Estimated by a model fitted to DFT

surrogate HSE predicts that Ga on Zr's site next to Zr on O's site in monoclinic ZrO2 (space group P21/c) (remark: shallow levels aren't counted) has a transition level above valence band (+5/+3) of 2.14 eV. surrogate r²SCAN predicts that Hᵢ diffusion in α-quartz SiO₂ (space group P3₂21) (+1 charge state) has a migration barrier of 0.41 eV.